Estimated by a model fitted to DFT

* cubic BAs (space group F-43m), Ag on B's site next to interstitial H: ML-estimated HSE (remark: shallow levels aren't counted) (0/-) acceptor level above the valence band 0.64 eV